Within ML-r²SCAN, Ca12Mg3Si12Pd (P31c) is found to have an electron-phonon resistivity at 300 K of 114 micro-ohm cm.
Within ML-r2SCAN+rVV10, 2L-Bi$_{3}$Se$_{4}$ (remark: this method failed a lab check) is found to have a W$_{sep}$ of 0.315 J/m2.
Sn$_{7}$Ge$_{15}$IrO$_{44}$(VO$_{4}$) (P1) was studied in ML-GW (G0W0@r2SCAN), where its estimated band gap equals 2.74 eV.
A dilute Y solute in Sn (I41/amd) was studied in ML-r²SCAN, where its solution energy referenced to the solute's elemental chemical potential equals -1.18 eV.